the junction between MgSTe (50% Te) and gallium antimonide, coherently strained to (001)-oriented GaSb was studied in ML-HSE06 + spin-orbit coupling (remark: this method failed a lab check), where its valence band lineup (MgS0.5Te0.5 measured from GaSb) equals -1.70 eV.

Within ML-r²SCAN+rVV10, amorphous 50.5HfO2-44.2ZrO2-5.3Al2O3 (mol%) (remark: a learned potential made the glass) is found to have a material density of 7.30 g/cc.